Estimated by a model fitted to DFT

With ML-estimated r²SCAN+rVV10, we obtain for hexagonal Mg(10-11)/defect chalcopyrite ZnAl2Te4(100) (remark: this method failed a lab check: work of separation) a separation work of 0.75 J m-2.

With ML-estimated r²SCAN+rVV10, we obtain for cubic ZrO2(110)/cubic CdS(110) a separation work of 0.75 J m-2.

Calculations on rhombohedral HgIn(10-14)/rutile-type RuO2(110) with ML-estimated r²SCAN+rVV10 yield a separation work of 1.58 J m-2.

With ML-estimated r²SCAN+rVV10, we obtain for tetragonal KN3(112)/orthorhombic AlO2H(100) a separation work of 0.43 J m-2.

Calculations on trirutile-type Bi2MgO6(100)/rhombohedral NaHF2(01-12) with ML-estimated r²SCAN+rVV10 yield a separation work of 0.94 J m-2.

With ML-estimated r²SCAN+rVV10, we obtain for hexagonal Ru(0001)/tetragonal BaS3(100) (remark: this method failed a lab check: work of separation) a separation work of 2.86 J m-2.

Calculations on L12 ScRh3(100)/orthorhombic SrBi2Ta2O9(100) with ML-estimated r²SCAN+rVV10 (remark: this method failed a lab check: work of separation) yield a separation work of 2.89 J m-2.

With ML-estimated r²SCAN+rVV10, we obtain for Ir(111) on CaO(110) (rock salt structure) (remark: this method failed a lab check: a work of adhesion's change between two substrates) an ideal work of separation (W_sep) of 1.67 J m-2.